Estimates, from a fitted model

Columns: ML-estimated elastic constant C12 [GPa]; ML-estimated Debye temperature [K]; ML-estimated bulk modulus K [gigapascals]; ML-estimated average volume per atom [Å^3]
La1 Nd1 Ni7 = 97 300 120 15.07
Mo4.41Fe8.59 = 139 480 240 12.59
Ce0.9Y0.1 (Fm-3m) = 15.1 140 22 33.2
Y0.11Hf0.89O1.909 = 143 460 190 11.66
Os0.08Ru0.92 = 187 530 330 13.63
Sn3N3.2O0.8 = 116 450 160 13.26
B1 Ge1 Nb1 Ti1 = 108 550 190 13.61
Mn3 O12 Si4 = 69 540 100 11.15
NaCo3F10 = 28.2 340 39 12.37
Bi6 P2 Pb6 S3 Se15 = 26.6 160 41 27.3
In0.89Cd0.11 = 34.6 110 42 25.3
Cs3 F6 Li1 = 13.5 170 23 20.5
V0.9Cr0.1 = 124 410 170 13.61